Estimates, from a fitted model

# ML-estimated bulk modulus [GPa]; ML-estimated Debye temperature θ_D [K]; ML-estimated elastic modulus [gigapascals]
F | 4.01, 160, 8.9
Ta$_{1.3}$Sb$_{2.7}$ [Pm$\bar{3}$n] | 117, 320, 184
Mg2.99Zr0.01Sb2 | 38.4, 230, 40.2
Fe$_{2.925}$Ca$_{0.081}$Mg$_{0.069}$Ga$_{0.057}$Al$_{1.843}$Si$_{3}$O$_{12}$ [Ia$\bar{3}$d] | 178, 710, 232
GdPd$_{2.88}$Ru$_{0.12}$B$_{0.44}$ | 147, 250, 131
AgSnNO | 104, 280, 106
Na$_{3}$Sb$_{2}$Os$_{2}$Se$_{3}$S$_{2}$ | 37.4, 200, 47.1
CrFeRu | 217, 450, 271